Predictions of a model fitted to DFT for known or invented materials (not calculations).

| formula | symmetry | method | spin polarisation at Fermi level [%] |
|---|---|---|---|
| tetragonal Ni3Hf4Se | P-4, tetragonal | ML-r²SCAN | 0 |